| crystal | symmetry | system | functional | remark | result |
|---|---|---|---|---|---|
| SiO2–Y2O3–Al2O3 glass (73.4 mol% SiO2, 24.1 mol% Y2O3, 2.5 mol% Al2O3) | - | - | ML-r2SCAN | a learned potential made the glass | energy of formation per atom -3.26 eV per atom |
| Cs16Na8Sm7EuF48 | P-1 | - | ML-r²SCAN+U | - | bulk elastic modulus 34.1 GPa |
| CaNi3Se4(211) | Pm-3n | - | ML-r2SCAN | - | vacuum work function 4.94 eV |
| amorphous Sn65Ga19Si16 oxide | - | - | ML-r²SCAN+rVV10 | a learned potential made the glass | Young's modulus 114 GPa |
| La7Ge3N2 | Cmmm | - | ML-r2SCAN | - | formation energy from the elements -1.02 eV per atom |
| InS2 | C2/m | - | ML-r2SCAN | - | optical dielectric constant calculated with r2SCAN 6.76 |
| NiSi2 on 6H-SiC(0001) | - | - | ML-r2SCAN | - | interfacial energy γ 1.57 J/m² |
| TlAlO2(OH)2(010) | Pm | - | ML-r²SCAN+rVV10 | - | E_surf 1.12 J/m² |
| VO2F | Pnma | (301) surface | ML-r²SCAN+rVV10 | - | VBM depth below vacuum 9.24 eV |
| Tl2CaUSe4 | P2/m | Tl vacancy migration, ion charge: 1, path: the easiest | ML-r²SCAN+rVV10 on a learned potential's paths | - | activation barrier for hopping 0.67 eV |
| Y5As8 | C2/m | - | ML-r2SCAN | - | electron-phonon resistivity at 300 K 64 uOhm cm |
| Sr2KBiS4 | Pm | H_i center, at the chemical potential limit most favorable to the defect | ML-r²SCAN with HSE06 band edges | further charges may be stable | formation energy with the Fermi level at midgap 0.92 eV |
| La2AsHCl2 | Ibam | O_Cl center | an ML model of the study of a defect (r²SCAN, against HSE06's band edges) | further charges may be stable | ΔHf of the defect at EF = E_VBM + Eg/2 in its most favorable growth limit 1.73 eV |
| Fm-3m Rh(110) on F-43m HoNiSb(110), coincidence cell 2 | - | - | ML-r²SCAN+rVV10 with HSE06 band edges | this method failed a lab check; 4f levels left out | n-type SBH 0.25 eV |
| amorphous Ni97Lu3 oxide | - | - | ML-r²SCAN+rVV10 | a learned potential made the glass | ΔE_form -1.38 eV per atom |
| WCrGaB2 | Pmmn | neutral Ga vacancy, Ga-rich | ML-r2SCAN | - | formation energy E_f 0.32 eV |
| TaTcF3 | R3c | - | ML-r²SCAN+rVV10 | - | shear modulus μ 21.8 GPa |
| SiO2–P2O5–Al2O3 glass (76.5 mol% SiO2, 16 mol% P2O5, 7.4 mol% Al2O3) | - | - | ML-r²SCAN with HSE06's shift | a learned potential made the glass; this method failed a lab check | estimated optical band gap Eg from the Tauc plot 7.59 eV |
| monolayer SnO on Au(110) | - | - | ML-r²SCAN+rVV10 | - | work per unit area to rigidly separate the interface 1.25 J/m² |
| a-Y0.6Lu0.4O1.5 on 3C-SiC | - | - | ML-r²SCAN with hybrid band edges | a learned potential made the glass; this method failed a lab check | electron injection barrier 2.72 eV |
| SiO2–Y2O3–La2O3–Sc2O3 glass (82.4 mol% SiO2, 8.8 mol% Y2O3, 5.9 mol% La2O3, 2.9 mol% Sc2O3) | - | - | an ML model of a learned potential | - | mass density ρm 3.15 g cm⁻³ |
| Rb2Ag4S3 | C2/m | P on S's site, in the growth that favours it most | ML-r²SCAN with HSE06 band edges | further charges may be stable | formation energy with the Fermi level at midgap 2.04 eV |
| Mg10Al6Zn3Cu5 | I4/mmm | - | ML-r2SCAN | - | unscreened plasma frequency 5.29 eV |
| Fm-3m Pb(100) on F-43m GaAs(100) | - | - | ML-r²SCAN+rVV10 with HSE06 band edges | this method failed a lab check | n-type SBH 0.88 eV |
| SiO2–GeO2–Al2O3 glass (60.1 mol% SiO2, 36.3 mol% GeO2, 3.6 mol% Al2O3) | - | - | ML-r²SCAN with HSE06's shift | a learned potential made the glass; this method failed a lab check | estimated optical band gap Eg from the Tauc plot 5.68 eV |
| CsMoF4(100) | C2/c | - | ML-r²SCAN+U | - | VBM depth below vacuum 4.03 eV |
| NbPtAl | F-43m | neutral V_Pt center, Pt-rich limit | ML-r2SCAN | - | formation energy E_f 5.21 eV |
| HfO2–P2O5–ZrO2 glass (67.4 mol% HfO2, 12.4 mol% P2O5, 20.2 mol% ZrO2) | - | - | ML-r²SCAN+rVV10 | a learned potential made the glass | ΔE_form -3.43 eV per atom |
| Cmcm ZrSi(010)/Cmcm HfSi2(010) stack | - | - | ML-r²SCAN+rVV10 | this method failed a lab check | ideal work of separation (W_sep) 3.36 J/m² |
| Al4As2Se3 | Cm | - | ML-r²SCAN+rVV10 | - | formation energy from the elements -0.80 eV per atom |
| Ga3Te2S | Cmcm | temp. 300 K | ML-r2SCAN | - | phonon thermal conductivity of the isotopically pure crystal 6.9 W m-1 K-1 |
| SrZnSb | I4_1md | - | ML-r²SCAN+rVV10 | - | formation energy from the elements -0.78 eV per atom |